Task: estimate the ML-r2SCAN on a learned potential's paths result for antimony vacancy (V_{Sb}) diffusion in trigonal CoSiSb7C in P-3m1 (path: the easiest).
Answer: migration barrier 1.0 eV

Q: What does ML-r2SCAN+rVV10 on a learned potential's paths give for In migration by the interstitial mechanism in In3GaSb4 in P-43m (charge: 3, path: the easiest)?
A: The migration barrier is 0.7 eV.

Q: What does ML-r2SCAN on a learned potential's paths give for beryllium vacancy (V_{Be}) diffusion in monoclinic ordered BeGeAs0.5P1.5 in C2 (ion charge: 2, path: the easiest)?
A: The migration barrier is 2.1 eV.

Q: What does ML-r2SCAN on a learned potential's paths give for germanium vacancy (V_{Ge}) diffusion in orthorhombic DyCoGe in Pnma (path: the easiest)?
A: The migration barrier is 2.1 eV.

Task: estimate the ML-r2SCAN on a learned potential's paths result for sodium vacancy (Vac_{Na}) diffusion in orthorhombic Na3VO2S2 in Pbca (ion charge: 2, path: the easiest).
Answer: migration barrier 0.4 eV

Q: What does ML-r2SCAN on a learned potential's paths give for migration of the calcium interstitial in orthorhombic Ca6Pt5 in Immm (path: the easiest)?
A: The migration barrier is 0.4 eV.

Q: What does ML-r2SCAN+rVV10 on a learned potential's paths give for titanium vacancy (V_{Ti}) diffusion in hexagonal Ti2GeO2 in P63/mmc (path: the easiest)?
A: The migration barrier is 1.9 eV.

Q: What does ML-r2SCAN on a learned potential's paths give for Nd migration by the vacancy mechanism in Nd2Ti2O7 in Fd-3m (charge: 3, path: the easiest)?
A: The migration barrier is 2.4 eV.

Task: estimate the ML-HSE06 on a learned potential's paths result for S migration by the vacancy mechanism in CsScS2 in I-42d (charge: -2, path: the easiest).
Answer: migration barrier 0.8 eV

Q: What does ML-r2SCAN on a learned potential's paths give for migration of the niobium interstitial in cubic perovskite rubidium niobate (ion charge: 2, path: the easiest)?
A: The migration barrier is 1.6 eV.

Q: What does ML-r2SCAN on a learned potential's paths give for Ca migration by the vacancy mechanism in Ca in Fm-3m (path: the easiest)?
A: The migration barrier is 0.3 eV.

Task: estimate the ML-HSE06 on a learned potential's paths result for S migration by the interstitial mechanism in Li2BeGeS4 in C2221 (path: the easiest).
Answer: migration barrier 0.6 eV

Task: estimate the ML-HSE06 on a learned potential's paths result for migration of the barium interstitial in hexagonal BaAlGaO4 in P6322 (ion charge: 2, path: the easiest).
Answer: migration barrier 0.8 eV

Q: What does ML-r2SCAN on a learned potential's paths give for Gd migration by the interstitial mechanism in Gd3Al2 in P4132 (path: the easiest)?
A: The migration barrier is 0.4 eV.

Task: estimate the ML-r2SCAN on a learned potential's paths result for magnesium vacancy (V_{Mg}) diffusion in monoclinic MgTiN2 in P21 (ion charge: 3, path: the easiest).
Answer: migration barrier 1.2 eV

Q: What does ML-r2SCAN on a learned potential's paths give for migration of the cobalt interstitial in orthorhombic HfCoP in Pnma (path: the easiest)?
A: The migration barrier is 1.7 eV.

Q: What does ML-r2SCAN on a learned potential's paths give for oxygen vacancy (V_{O}) diffusion in orthorhombic BiTi8O7 in Cmmm (path: the easiest)?
A: The migration barrier is 1.6 eV.

Task: estimate the ML-r2SCAN on a learned potential's paths result for migration of the copper interstitial in cubic CuY4GeSe8 in F-43m (path: the easiest).
Answer: migration barrier 0.3 eV

Task: estimate the ML-HSE06 on a learned potential's paths result for Ce migration by the interstitial mechanism in Ce2MnO4 in Fd-3m (charge: 1, path: the easiest).
Answer: migration barrier 1.6 eV

Q: What does ML-r2SCAN+rVV10 on a learned potential's paths give for Ge migration by the interstitial mechanism in Ga4GeSe4 in I-4 (charge: 2, path: the easiest)?
A: The migration barrier is 0.6 eV.

Q: What does ML-HSE06 on a learned potential's paths give for barium vacancy (V_{Ba}) diffusion in monoclinic BaCu2O3 in P21/c (ion charge: 2, path: the easiest)?
A: The migration barrier is 1.5 eV.

Task: estimate the ML-r2SCAN on a learned potential's paths result for migration of the magnesium interstitial in cubic trimagnesium diphosphide in P4132 (path: the easiest).
Answer: migration barrier 1.0 eV

Q: What does ML-r2SCAN on a learned potential's paths give for migration of the protactinium interstitial in monoclinic Pa5Nb2O12 in C2/m (ion charge: 3, path: the easiest)?
A: The migration barrier is 2.0 eV.

Q: What does ML-r2SCAN on a learned potential's paths give for Rh migration by the vacancy mechanism in FeRuRhGe in F-43m (path: the easiest)?
A: The migration barrier is 2.1 eV.

Task: estimate the ML-r2SCAN+rVV10 on a learned potential's paths result for tellurium vacancy (V_{Te}) diffusion in trigonal Sn5Te6 in P-3m1 (path: the easiest).
Answer: migration barrier 1.0 eV

Task: estimate the ML-r2SCAN on a learned potential's paths result for P migration by the vacancy mechanism in Be5SiP2 in I-4m2 (path: the easiest).
Answer: migration barrier 1.9 eV

Task: estimate the ML-r2SCAN on a learned potential's paths result for molybdenum vacancy (V_{Mo}) diffusion in orthorhombic ScMoMn in Imma (path: the easiest).
Answer: migration barrier 1.3 eV

Task: estimate the ML-r2SCAN+U on a learned potential's paths result for nickel vacancy (Vac_{Ni}) diffusion in tetragonal V3Ni5Te12HO in P4/mmm (ion charge: 2, path: the easiest).
Answer: migration barrier 1.3 eV

Task: estimate the ML-HSE06 on a learned potential's paths result for migration of the beryllium interstitial in tetragonal ordered BeGe0.5Si0.5N2 in I-4 (ion charge: 2, path: the easiest).
Answer: migration barrier 1.3 eV

Q: What does ML-r2SCAN on a learned potential's paths give for cesium vacancy (V_{Cs}) diffusion in hexagonal CsC7Bi3 in P-6 (path: the easiest)?
A: The migration barrier is 0.7 eV.

Q: What does ML-r2SCAN+rVV10 on a learned potential's paths give for Mg migration by the vacancy mechanism in MgAl4As4Te in P21 (path: the easiest)?
A: The migration barrier is 1.0 eV.

Task: estimate the ML-r2SCAN on a learned potential's paths result for Al migration by the interstitial mechanism in InAlP2 in P-4m2 (charge: 3, path: the easiest).
Answer: migration barrier 1.6 eV